# Learned estimates of DFT results for materials that may not exist (not first-principles results)

lanthanum bismuth oxide (La₁₅BiO₂₄) [#4], at a temperature of 300 K / ML-r2SCAN / four phonon percent of heat carrying phonons scattering 7
zirconium manganese chromium oxide (Zr₃Mn₃Cr₅O₁₈) [#5], at a temperature of 300 K / ML-r2SCAN+U / four phonon percent of heat carrying phonons scattering 3.0
bismuth nickel titanium oxide (Bi₁₆Ni₇TiO₄₈) [#12], at a temperature of 300 K / ML-r2SCAN+U / four phonon percent of heat carrying phonons scattering 5.1
NiMn4O8 [C2/m], at 300 K / ML-r2SCAN+U / four phonon percent of heat carrying phonons scattering 4.6
InGd₂SbO₇ [#74], at a temperature of 300 K / ML-r2SCAN / four phonon percent of heat carrying phonons scattering 18
tantalum aluminum tungsten oxide (TaAlW₂O₁₀) [#186], at a temperature of 300 K / ML-r2SCAN / four phonon percent of heat carrying phonons scattering 27
calcium bromide (CaBr₂) [#164], at a temperature of 300 K / ML-r2SCAN+U+rVV10 / four phonon percent of heat carrying phonons scattering 17
Fe₃VMn₆Si₁₄O₃₉ [#2], at a temperature of 300 K / ML-r2SCAN+U / four phonon percent of heat carrying phonons scattering 13
CuScCaTeS₂ [#127], at a temperature of 300 K / ML-r2SCAN / four phonon percent of heat carrying phonons scattering 10
silver rhodium tin sulfide (AgRhSnS₄) [#74], at a temperature of 300 K / ML-r2SCAN / four phonon percent of heat carrying phonons scattering 9
BiIn₁₂Cs₃Sb₆Te₃Se₂₇ [#160], at a temperature of 300 K / ML-r2SCAN / four phonon percent of heat carrying phonons scattering 13
neodymium lanthanum sulfide (NdLa₃S₆) [#11], at a temperature of 300 K / ML-r2SCAN / four phonon percent of heat carrying phonons scattering 4.0
potassium scandium oxide (KScO₂) [#166], at a temperature of 300 K / ML-r2SCAN / four phonon percent of heat carrying phonons scattering 9
gallium sulfide (Ga₇S₁₀) [#155], at a temperature of 300 K / ML-r2SCAN / four phonon percent of heat carrying phonons scattering 9
BaSrGaGeAs [P21/m], at 300 K / ML-r2SCAN+rVV10 / four phonon percent of heat carrying phonons scattering 8
TiGdSbO₆ [#149], at a temperature of 300 K / ML-r2SCAN+U / four phonon percent of heat carrying phonons scattering 4.4